{"compound": "ZrMgP2", "space_group": "R-3m", "method": "ML-DFT (r2SCAN)", "dielectric loss factor ε″ at 633 nm wavelength": 16.4}
{"compound": "Ti2V2SiN3", "space_group": "P63/mmc", "method": "ML-DFT (r2SCAN)", "largest atomic magnetic moment [Bohr magnetons]": 0.99}
{"compound": "Tm4Rb3KTe8", "space_group": "R-3m", "method": "ML-r²SCAN and r²SCAN+rVV10", "normal-incidence reflectivity from ε∞": 0.174}
{"compound": "Ta2FeRh3", "space_group": "R-3m", "method": "ML-DFT (r2SCAN)", "mass density [g cm⁻³]": 13.7}
{"compound": "ErPtGa", "space_group": "Pnma", "method": "ML-DFT (r2SCAN)", "elastic constant C66 [GPa]": 29.1}
{"compound": "Ti8PdRb2", "space_group": "P4/mmm", "method": "ML-DFT (r2SCAN)", "minimum plasma energy ħω_p [eV]": 0.82}
{"compound": "Sn4AlNi3La2", "space_group": "P-3", "method": "ML-DFT (r2SCAN)", "σ_abs/V for a small spherical nanoparticle in water at λ = 400–700 nm [μm²/μm³]": 15.0}
{"compound": "ZnAl2Te4 (zinc aluminum telluride)", "space_group": "I-4", "method": "ML-r²SCAN shifted to the HSE06 gap + SOC", "direct contribution to the absorption coefficient at 589 nm [per μm]": 0.0}